Cu2SiO4 [R-3, no. 148] by ML-r2SCAN+U → enthalpy of formation -1.73 eV/atom
AgSiS2 [Pc, no. 7] by ML-r2SCAN+rVV10 → enthalpy of formation -0.48 eV/atom
PtTaAlO6 [Pna21] by ML-r2SCAN meta-GGA → enthalpy of formation -2.32 eV/atom
Y2NiRuZn [Imm2] by ML-r2SCAN meta-GGA → enthalpy of formation -0.42 eV/atom
Th2Pt2Sn [P4/mbm, no. 127] by ML-r2SCAN meta-GGA → enthalpy of formation -1.19 eV/atom
La7Zn16PdRh8 [Fm-3m, no. 225] by ML-r2SCAN+D4 → enthalpy of formation -0.55 eV/atom
Y8Sc2Nb2Se19 [Pmmn, no. 59] by ML-r2SCAN+rVV10 → enthalpy of formation -1.90 eV/atom
Ca3MgU6MnO22 [C2/c] by ML-r2SCAN+U → enthalpy of formation -3.32 eV/atom
NH4SrF3 [P-3m1, no. 164] by ML-rev-vdW-DF2 → enthalpy of formation -1.95 eV/atom
BaIn2SnO6 [P63/m, no. 176] by ML-HSE06 hybrid DFT → enthalpy of formation -1.92 eV/atom
Hf2PdPt [Cmmm] by ML-r2SCAN meta-GGA → enthalpy of formation -0.88 eV/atom
Ta8Zn [I4/mmm, no. 139] by ML-r2SCAN meta-GGA → enthalpy of formation 0.02 eV/atom
Co4AlS8 [P-62m, no. 189] by ML-r2SCAN meta-GGA → enthalpy of formation -0.53 eV/atom
Zn5Cr3Ga2Si5Mo3 [P3m1, no. 156] by ML-r2SCAN meta-GGA → enthalpy of formation -0.13 eV/atom
Ca3O2 [P4/nmm] by ML-HSE06 hybrid DFT → enthalpy of formation -2.38 eV/atom
AlMo2N5 [P-3, no. 147] by ML-r2SCAN meta-GGA → enthalpy of formation -0.46 eV/atom